Learned estimates of DFT results for known or invented materials.

crystal & symmetry & system & theory & ionization potential [eV] \\
\hline
(101) GdFe$_{3}$O$_{6}$ surface & Pnma & from the bulk band edges & ML-DFT-r2SCAN & 5.8 \\